Properties predicted by machine learning for real and hypothetical materials

Task: estimate the ML-DFT-r2SCAN result for AgUTiS4 [Imma, orthorhombic].
Answer: states at Fermi level with spin-orbit coupling 0.41 per eV per atom